{"compound": "ZrPd6Tl", "space_group": "Cmmm", "method": "ML-DFT-r2SCAN", "shear modulus [GPa]": 60}
{"compound": "PtSi", "space_group": "Pnma", "system": "Pt/Si site exchange, charge: 0", "method": "ML-DFT-r2SCAN", "energy to exchange two nearby atoms [eV]": 2.36}
{"compound": "KAlSe2", "space_group": "I4/mcm", "method": "ML-HSE06+D3", "predicted band gap [eV]": 3.79}
{"compound": "SiO2/HfO2 (amorphous, oxide dipole layer with Ta/Sc = 75/25)", "method": "ML-DFT-r2SCAN", "remark": "a learned potential made the glass; this method failed a lab check; the HfO2 is largely crystalline", "threshold shift [V]": -0.119}
{"compound": "1L-Bi2Se3/TaC (100) interface", "method": "ML-r2SCAN+rVV10 with HSE06 band edges", "remark": "this method failed a lab check", "electron barrier [eV]": -0.89}
{"compound": "MgNiGa4", "space_group": "Cmcm", "method": "ML-DFT-r2SCAN", "phonon-limited resistivity at 300 K [μΩ cm]": 15.9}
{"compound": "KDyO2", "space_group": "Pnma", "method": "ML-DFT-r2SCAN", "static permittivity": 13.5}
{"compound": "Pt3Mo/amorphous Al2O3, interfacial oxygen 2 nm⁻²", "method": "ML-DFT-r2SCAN", "remark": "a learned potential made the glass", "unrelaxed work of separation [J/m²]": 1.98}
{"compound": "Ti6ZnSn", "space_group": "P-6m2", "method": "ML-DFT-r2SCAN", "bulk modulus [GPa]": 115}
{"compound": "bilayer Bi2S3", "method": "ML-r2SCAN+rVV10", "remark": "this method failed a lab check", "work of separation [J/m²]": 0.271}
{"compound": "HfReSi", "space_group": "P-62m", "system": "(21-31) surface", "method": "ML-DFT-r2SCAN", "surface energy [J/m2]": 2.92}
{"compound": "ZnGa4P4O", "space_group": "R3m", "system": "(11-26) surface", "method": "ML-r2SCAN+rVV10", "surface energy [J/m2]": 1.09}